Rough figures, taken from calculations and perturbed at random

approximate HSE06 hybrid DFT predicts that interstitial O neighboring Al at the Si position (Oᵢ–Al(Si)) in 4H-SiC has a (+/0) donor level above the valence band of 0.52 eV.

approximate HSE06 hybrid DFT gives Mg at the Hf position neighboring La at the Hf position (Mg(Hf)–La(Hf)) in o-HfO₂ (Pca2₁) (remark: the host may rearrange around La_Hf–Mg_Hf(+2); the host may rearrange around La_Hf–Mg_Hf(+1)) a (2+/+) double donor level below the conduction band of 5.46 eV.